orthorhombic Ni4 P4 Y3 in Pmmm, no. 47; ML-r2SCAN; ε2 at 1 eV excluding the intraband (Drude) term 23.0
cubic Fe4 Ge1 Mg2 Pt4 Ti1 in F-43m, no. 216; ML-r2SCAN; ε2 at 1 eV excluding the intraband (Drude) term 36.2
orthorhombic N1 O2 Ru1 Sr1 in Pmma, no. 51; ML-r2SCAN; ε2 at 1 eV excluding the intraband (Drude) term 7.1
Sr2CuAs4 in P-4m2; ML-r²SCAN+rVV10; ε2 at 1 eV excluding the intraband (Drude) term 11.7
orthorhombic Al14 Pd3 Tm9 Zn2 in Imma, no. 74; ML-r2SCAN; ε2 at 1 eV excluding the intraband (Drude) term 35.7
triclinic Ag1 Ta6 W8 Y3 in P-1, no. 2; ML-r2SCAN; ε2 at 1 eV excluding the intraband (Drude) term 44.2
tetragonal Ca2 Ga7 Zn1 in P4mm, no. 99; ML-r2SCAN; ε2 at 1 eV excluding the intraband (Drude) term 22.1
trigonal Li1 Mn1 Se2 in P-31m, no. 162; ML-r2SCAN; ε2 at 1 eV excluding the intraband (Drude) term 7.4
orthorhombic B3 Cu1 Ti1 in Cmmm, no. 65; ML-r2SCAN; ε2 at 1 eV excluding the intraband (Drude) term 33.1
hexagonal Au1 Ca3 Sn3 Zn2 in P-62m, no. 189; ML-r2SCAN; ε2 at 1 eV excluding the intraband (Drude) term 23.7
hexagonal Ag1 Al1 Sc1 in P63/mmc, no. 194; ML-r2SCAN; ε2 at 1 eV excluding the intraband (Drude) term 22.3
cubic O4 Pb1 Pd2 in Fd-3m, no. 227; ML-r²SCAN+U; ε2 at 1 eV excluding the intraband (Drude) term 5.06
trigonal Ge3 Ir2 Pt3 Sc6 in P31m, no. 157; ML-r2SCAN; ε2 at 1 eV excluding the intraband (Drude) term 21.6
orthorhombic Bi3 Pd4 Sr2 in Cmce, no. 64; ML-r2SCAN; ε2 at 1 eV excluding the intraband (Drude) term 32.8
monoclinic As3 Nb5 Ni1 in P21/m, no. 11; ML-r2SCAN; ε2 at 1 eV excluding the intraband (Drude) term 44.1
rhombohedral Ir3 Sr1 in R-3m, no. 166; ML-r2SCAN; ε2 at 1 eV excluding the intraband (Drude) term 52.3
tetragonal Cu4 Zn7 in P-42c, no. 112; ML-r2SCAN; ε2 at 1 eV excluding the intraband (Drude) term 37.1
Cu17Te3S10 in C2; ML-r2SCAN; ε2 at 1 eV excluding the intraband (Drude) term 9.6
orthorhombic Ca3 Ga3 Ge8 in Immm, no. 71; ML-r2SCAN; ε2 at 1 eV excluding the intraband (Drude) term 44.0
monoclinic Pd1 Pt6 Si3 in Cm, no. 8; ML-r2SCAN; ε2 at 1 eV excluding the intraband (Drude) term 38.7
La2AuSn3Al4 in P-4m2; ML-r2SCAN; ε2 at 1 eV excluding the intraband (Drude) term 42.1
tetragonal Ho8 In2 Pd1 in I4/mmm, no. 139; ML-r2SCAN; ε2 at 1 eV excluding the intraband (Drude) term 35.6
orthorhombic As1 Hf1 Ni1 in Pnma, no. 62; ML-r²SCAN+rVV10; ε2 at 1 eV excluding the intraband (Drude) term 22.5
tetragonal Rh5 S1 Y4 in P4/mmm, no. 123; ML-r2SCAN; ε2 at 1 eV excluding the intraband (Drude) term 33.3